Surrogate-model predictions for possibly hypothetical materials

With ML-r2SCAN, we obtain for Sr₃CrO₆ (space group P2₁/c) (T = 300 K) an isotope-pure lattice thermal conductivity (LTC) of 1.42 W m⁻¹ K⁻¹. Calculations on Cd3Sn4Hg2O12 (space group P2/m) with ML-r2SCAN yield a mean κ_lat at 300 K with no phonon–isotope scattering (r2SCAN phonon BTE) of 2.42 W m⁻¹ K⁻¹. Calculations on IrWO₄ (space group I4₁md) (T = 300 K) with ML-r2SCAN yield an isotope-pure lattice thermal conductivity (LTC) of 33 W m⁻¹ K⁻¹. Calculations on LaZnPO (space group P1) (T = 300 K) with ML-r2SCAN yield an isotope-pure lattice thermal conductivity (LTC) of 5.4 W m⁻¹ K⁻¹. With ML-r2SCAN+rVV10, we obtain for ordered Hg₀.₅Zn₀.₅Te₀.₂₅Se₀.₇₅ (space group C2) a mean κ_lat at 300 K with no phonon–isotope scattering (r2SCAN phonon BTE) of 0.77 W m⁻¹ K⁻¹. With ML-r2SCAN+rVV10, we obtain for NaAsSeS (space group Pm) (at 300 K) an isotope-pure lattice thermal conductivity (LTC) of 1.82 W m⁻¹ K⁻¹. Calculations on BeTaBO₅ (space group P4/nmm) (T = 300 K) with ML-r2SCAN yield an isotope-pure lattice thermal conductivity (LTC) of 22.0 W m⁻¹ K⁻¹. Calculations on Sr₄Sb₂O (space group I4mm) with ML-r2SCAN+rVV10 yield a mean κ_lat at 300 K with no phonon–isotope scattering (r2SCAN phonon BTE) of 2.11 W m⁻¹ K⁻¹. With ML-r2SCAN+rVV10, we obtain for Ca₃Te₂S (space group P-3m1) (T = 300 K) an isotope-pure lattice thermal conductivity (LTC) of 5.1 W m⁻¹ K⁻¹. With ML-r2SCAN, we obtain for MgGe2 (space group Pna21) a mean κ_lat at 300 K with no phonon–isotope scattering (r2SCAN phonon BTE) of 4.7 W m⁻¹ K⁻¹. With ML-r2SCAN, we obtain for ordered ZnSiAs₁.₅P₀.₅ (space group C2) a mean κ_lat at 300 K with no phonon–isotope scattering (r2SCAN phonon BTE) of 21.6 W m⁻¹ K⁻¹. Calculations on TiSnF₆ (space group P2/c) (T = 300 K) with ML-r2SCAN+rVV10 yield an isotope-pure lattice thermal conductivity (LTC) of 1.23 W m⁻¹ K⁻¹. With ML-r2SCAN+rVV10, we obtain for Si₂S₃ (space group C2/m) (temperature: 300) a mean κ_lat at 300 K with no phonon–isotope scattering (r2SCAN phonon BTE) of 4.0 W m⁻¹ K⁻¹. Calculations on Ag₃HgVO₄ (space group P-3m1) (T = 300 K) with ML-r2SCAN yield an isotope-pure lattice thermal conductivity (LTC) of 1.31 W m⁻¹ K⁻¹. With ML-r2SCAN, we obtain for alpha-strontium aluminate a mean κ_lat at 300 K with no phonon–isotope scattering (r2SCAN phonon BTE) of 2.87 W m⁻¹ K⁻¹. Calculations on LiHfPtAl (space group F-43m) with ML-r2SCAN+rVV10 yield a mean κ_lat at 300 K with no phonon–isotope scattering (r2SCAN phonon BTE) of 14.7 W m⁻¹ K⁻¹. With ML-r2SCAN, we obtain for InSnSiN₃ (space group Pca2₁) (T = 300 K) an isotope-pure lattice thermal conductivity (LTC) of 15.7 W m⁻¹ K⁻¹. With ML-r2SCAN+rVV10, we obtain for SrMg₅Sb₄ (space group P-3m1) (T = 300 K) an isotope-pure lattice thermal conductivity (LTC) of 1.56 W m⁻¹ K⁻¹. Calculations on BaSrPrSe2S2N2 (space group P-1) (temperature: 300) with ML-r2SCAN yield a mean κ_lat at 300 K with no phonon–isotope scattering (r2SCAN phonon BTE) of 1.37 W m⁻¹ K⁻¹. Calculations on KCoMn₂O₆ (space group Cmcm) (T = 300 K) with ML-r2SCAN+U yield an isotope-pure lattice thermal conductivity (LTC) of 23.3 W m⁻¹ K⁻¹. Calculations on SrCu2GeS4 (space group P3221) with ML-r2SCAN+rVV10 yield a mean κ_lat at 300 K with no phonon–isotope scattering (r2SCAN phonon BTE) of 1.88 W m⁻¹ K⁻¹. Calculations on SrTb₂PdO₅ (space group Pnma) (temperature: 300) with ML-r2SCAN yield a mean κ_lat at 300 K with no phonon–isotope scattering (r2SCAN phonon BTE) of 1.99 W m⁻¹ K⁻¹. Calculations on TiSn₃Se₃SO₄ (space group P-1) (T = 300 K) with ML-r2SCAN+rVV10 yield an isotope-pure lattice thermal conductivity (LTC) of 4.2 W m⁻¹ K⁻¹. With ML-r2SCAN+rVV10, we obtain for ordered Sr₀.₅Ca₀.₅Te₀.₅Se₀.₅ (space group R3m) (T = 300 K) an isotope-pure lattice thermal conductivity (LTC) of 6.2 W m⁻¹ K⁻¹.